Surrogate-model predictions for real and hypothetical materials.

formula  symmetry  functional  remark  ω_max(Γ) [cm⁻¹]
copper indium selenide CuIn2Se4  P1  ML-r2SCAN+rVV10  without LO-TO splitting  231
barium strontium iron oxide BaSrFe4O7  Cc  ML-r2SCAN+U  without LO-TO splitting  709
ordered Zr0.25Ti0.75O2  P2/c  ML-HSE06  without LO-TO splitting  839
lanthanum ruthenium gold carbide La2RuAuC  P4/mmm  ML-r2SCAN  without LO-TO splitting  578
K2Tl6O4I2·2H2O  P21/c  ML-r2SCAN+rVV10  without LO-TO splitting  3576
CrPd3 intermetallic  Pm-3m  ML-r2SCAN  without LO-TO splitting  218
CaB2O6  P-1  ML-r2SCAN  without LO-TO splitting  1508
Li3YB2O6  P-43m  ML-r2SCAN+U  without LO-TO splitting  1275
Sr3GeN  Pm-3m  ML-r2SCAN  without LO-TO splitting  288
V2Sr3H2O5  Immm  ML-r2SCAN  without LO-TO splitting  1506
Lu2Mg4Ge2PbS12  I-4m2  ML-r2SCAN+rVV10  without LO-TO splitting  429
ordered GeS0.5Se0.5  Pm  ML-HSEsol  without LO-TO splitting  300
lithium nickel niobium oxide LiNiNbO4  P4_122  ML-r2SCAN+U  without LO-TO splitting  801
terbium lead oxide Tb2PbO5  C2/c  ML-HSE06  without LO-TO splitting  643
tantalum nickel arsenide TaNiAs2  Pnma  ML-r2SCAN  without LO-TO splitting  295
LaRhP  I41md  ML-r2SCAN  without LO-TO splitting  318
barium tin oxide Ba3SnO5  Amm2  ML-r2SCAN  without LO-TO splitting  636
CoYB2O6  R3  ML-r2SCAN+U  without LO-TO splitting  1265
Si37C35  P3m1  ML-r2SCAN  without LO-TO splitting  967
Sr2AgB2O6  C2/m  ML-r2SCAN  without LO-TO splitting  1315
Al6B16Si7  Fm-3m  ML-r2SCAN  without LO-TO splitting  937
Cd2Ge2Sb3As  C2  ML-r2SCAN+rVV10  without LO-TO splitting  249
ScAs3O9  Cc  ML-r2SCAN  without LO-TO splitting  1011
Bi6Mg2Se3S8  P4_2mc  ML-r2SCAN  without LO-TO splitting  324
SnNi3VBaP6O24  P-42_1m  ML-r2SCAN+U  without LO-TO splitting  1194
CsFePO4·6H2O  Imm2  ML-PBEsol+U  without LO-TO splitting  3402
nickel manganese fluoride Ni2MnF6  P4_2/mnm  ML-r2SCAN+U  without LO-TO splitting  520
ZnFeO7Cr2  P2_1/c  ML-r2SCAN+U  without LO-TO splitting  909
MgSiAs2  I-42d  ML-r2SCANh  without LO-TO splitting  400
Mn2La2O3S2  I4/mmm  ML-r2SCAN  without LO-TO splitting  493
zinc metastannate (ZnSnO3)  C2/c  ML-r2SCAN  without LO-TO splitting  703
bismuth gallium titanium oxide BiGaTiO6  P4_2nm  ML-r2SCAN  without LO-TO splitting  757